Estimates for ideal, clean interfaces

I4_1md niobium phosphide (101)/Fm-3m tantalum carbide (100) stack by surrogate r²SCAN+rVV10 => interface separation energy 2.15 J/m²
P-3m1 CaZn2As2(10-11)/Pnma copper antimony disulfide (001) stack by surrogate r²SCAN+rVV10 => interface separation energy 0.6 J/m²
P63/mmc Lu(0001) on Fd-3m LaRh2(111) by surrogate r²SCAN+rVV10 => interface separation energy 2.97 J/m²
Fm-3m tantalum carbide (100)/P2_1/m vanadium pentoxide (001) stack by surrogate r²SCAN+rVV10 (remark: this method failed a lab check: work of separation) => interface separation energy 1.4 J/m²
Fm-3m silver(110)/P6_3mc cadmium bromide (0001) [4H polytype] stack by surrogate r²SCAN+rVV10 (remark: this method failed a lab check: work of separation) => interface separation energy 0.42 J/m²
Im-3m sodium(110)/P6_3/mmc praseodymium(0001) stack by surrogate r²SCAN+rVV10 => interface separation energy 0.8 J/m²
Fm-3m LiI(110) on Fm-3m CdF2(110) by surrogate r²SCAN+rVV10 => interface separation energy 0.84 J/m²
R-3m Bi4Se3(0001)/Fm-3m tantalum carbide (100) stack by surrogate r²SCAN+rVV10 => interface separation energy 0.78 J/m²